# Properties predicted by machine learning for materials that may not exist

ML-r2SCAN run on RaAg2O2 (space group I41/amd) finished: lattice vibrational free energy at 1000 K = -435 meV/atom